Machine-learning estimates, not calculations

surrogate r2SCAN+rVV10 gives L12 CuAu$_3$(111) with a monoclinic NbTe$_2$(20$\bar{1}$) overlayer a work of separation (WoS) of 0.98 J m⁻².
surrogate r2SCAN+rVV10 gives Ba(110) bonded to NbB(111) (remark: this method has passed no lab check, and failed one on pairs that react) an interfacial cleavage energy of 1.88 J m⁻².
surrogate r2SCAN+rVV10 predicts that cubic KCl(100) with an orthorhombic ThSe$_2$(100) overlayer has a work of separation (WoS) of 0.17 J m⁻².
surrogate r2SCAN+rVV10 predicts that Cr(110) bonded to Mo$_2$N(101) (remark: this method has passed no lab check, and failed one on pairs that react) has an interfacial cleavage energy of 4.6 J m⁻².
surrogate r2SCAN+rVV10 predicts that monazite NdPO$_4$(001) with a hexagonal LaSeF(0001) overlayer has a work of separation (WoS) of 0.94 J m⁻².
surrogate r2SCAN+rVV10 predicts that bcc Cr(111) with a B2 ErMg(110) overlayer has a work of separation (WoS) of 2.79 J m⁻².
surrogate r2SCAN+rVV10 gives hexagonal LiO(10$\bar{1}$0) with a cubic CoSi$_2$(111) overlayer (remark: this method failed a lab check: work of separation) a work of separation (WoS) of 0.69 J m⁻².
surrogate r2SCAN+rVV10 gives double perovskite Ca$_3$WO$_6$(001) with a tetragonal AlInP$_2$(001) [zincblende (100)] overlayer a work of separation (WoS) of 1.41 J m⁻².
surrogate r2SCAN+rVV10 predicts that cubic GaAs(111)B with a tetragonal Ni$_2$B(110) overlayer (remark: this method failed a lab check: work of separation) has a work of separation (WoS) of 3.13 J m⁻².
surrogate r2SCAN+rVV10 predicts that monoclinic LaVO$_4$(011) with a tetragonal CrO$_2$(101) overlayer (remark: this method failed a lab check: work of separation) has a work of separation (WoS) of 1.03 J m⁻².
surrogate r2SCAN+rVV10 predicts that MAX-phase Zr$_2$InN(0001) with an orthorhombic V$_2$B$_3$(010) overlayer has a work of separation (WoS) of 4.58 J m⁻².
surrogate r2SCAN+rVV10 gives cubic K$_2$PdCl$_6$(100) with a rhombohedral Pt$_2$Te$_3$(0001) overlayer (remark: this method failed a lab check: work of separation) a work of separation (WoS) of 0.18 J m⁻².
surrogate r2SCAN+rVV10 predicts that rock-salt PaN(100) with a cubic ZrRu(100) overlayer has a work of separation (WoS) of 3.91 J m⁻².
surrogate r2SCAN+rVV10 gives Re(0001) bonded to GaN(11$\bar{2}$0) (remark: this method failed its lab check) an interfacial cleavage energy of 2.54 J m⁻².
surrogate r2SCAN+rVV10 gives NaTl-type LiGa(100) with a hexagonal Zr(10$\bar{1}$0) overlayer a work of separation (WoS) of 2.39 J m⁻².
surrogate r2SCAN+rVV10 predicts that fcc Au(111) with a CsCl-type TbZn(111) overlayer has a work of separation (WoS) of 3.14 J m⁻².